Task: estimate the ML-r²SCAN result for IrZrRa2O6 in Fm-3m.
Answer: plasma frequency 1.86 eV

Task: estimate the ML-r²SCAN result for Zr12LaCu3 in P4/mmm.
Answer: plasma frequency 3.04 eV